Provenance: each value below was estimated by a machine-learned model emulating the named method, and none was calculated or measured. Some random noise has been added.

In the case of the Au(111)/Ta-ended Ta2N(10-11) (ε-Fe2N structure) stack with 1 ML of H between the layers (remark: this method has passed no lab check, and failed one on pairs that react), the interfacial work of separation (both surfaces relaxed, impurity retained by the one that binds it more strongly) from ML-predicted r2SCAN+rVV10 is about 1.4 J/m².
If ML-predicted HSE06 is used for one Sb atom in place of a host O atom adjacent to a single Ti interstitial in wurtzite ZnO, the resulting pair stabilization energy (energy saved by combining two neutral defects into a neutral complex) is 2.08 eV.
The ML-predicted HSE06 functional places the complex binding energy (sum of the two neutral formation energies minus that of the neutral pair) for a vacancy on the O sublattice with the V_O defect as its nearest neighbour in Cu2O at 0.4 eV.
As for Sc at an interstitial site at the Si(110) face beneath a layer of Sr5Ge3 (remark: an idealized interface), the solute segregation energy (energy with the dopant at its preferred interface site less that with it in the semiconductor) with ML-predicted r2SCAN comes out at -1.85 eV.
